# Predictions of a model fitted to DFT (not calculations)

We ran ML-r2SCAN on Zr2Pt3Ge4 (No. 64) and found that its rms Fermi velocity is 3.8 ×10⁵ m/s.

When Hf2ScCr2Ru (No. 107) is calculated with ML-r2SCAN, the rms Fermi velocity is 2.7 ×10⁵ m/s.

When Ba2Pd3GaSn4 (No. 115) is calculated with ML-r2SCAN, the rms Fermi velocity is 6.2 ×10⁵ m/s.

When Mn2Pd5Au5 (No. 12) is calculated with ML-r2SCAN, the rms Fermi velocity is 7.0 ×10⁵ m/s.